These calculated values have been blurred a little, so none is exact

crystal & space group & system & functional & remark & result \\
\hline
HfZrO4 (hafnium zirconium oxide) & #7 & Al-Ti pair (Al_Hf–Ti_Hf), ordered alloy & approximate HSE06 & Al_Hf–Ti_Hf can rearrange into a lower defect & (0/−1) acceptor level above the valence band 1.47 eV \\
wurtzite GaN & P63mc & C on Ga's site next to a vacancy of N & approximate HSE06 & C_Ga–v_N can rearrange into a lower defect; at or just beyond a band edge in HSE06 & (0/−1) acceptor level above the valence band 3.6 eV \\
zircon (ZrSiO4) & - & P-vacancy pair (P_Si–Vac_O) & approximate HSE06 & - & (+1/0) donor level above the valence band 5.1 eV \\
4H-SiC & - & Ge-Ti pair (Ge_Si–Ti_Si) & approximate HSE06 & - & (0/−1) acceptor level above the valence band 3.26 eV \\
monoclinic HfO2 & - & Lu-Y pair (Lu_Hf–Y_Hf) & approximate HSE06 & the host may rearrange around Lu_Hf–Y_Hf(+1) & (+1/0) donor level above the valence band 0.32 eV \\
low quartz (SiO2) & - & C-P pair (C_O–P_Si) & approximate HSE06 & the host may rearrange around C_O–P_Si(+3); C_O–P_Si(+3) may not be converged & (+3/+1) transition level above the valence band 0.8 eV \\
corundum (Al2O3) & - & Hf-O pair (Hf_Al–O_i) & approximate HSE06 & - & (+2/+1) double donor level above the valence band 1.09 eV \\
c-Si & - & Al-Ni pair (Al_Si–Ni_i) & approximate HSE06 & at or just beyond a band edge in HSE06 & (+1/0) donor level above the valence band 0.11 eV \\
C & #227 & Mg-vacancy pair (Mg_C–Vac_C) & approximate HSE06 & - & (0/−1) acceptor level above the valence band 2.39 eV \\
cubic Sc2O3 & #206 & Si-H pair (Si_Sc–H_i) & approximate HSE06 & - & (+2/0) transition level above the valence band 2.93 eV \\
A-type La2O3 & - & Al-F pair (Al_La–F_O) & approximate HSE06 & a level of Al_La–F_O(-1) may be missing & (0/−1) acceptor level above the valence band 4.81 eV \\
bixbyite In2O3 & #206 & Si-F pair (Si_In–F_i) & approximate HSE06 & the host may rearrange around Si_In–F_i(+1); Si_In–F_i(0) is lower with its parts further apart; Si_In–F_i can rearrange into a lower defect & (+1/0) donor level above the valence band 1.19 eV \\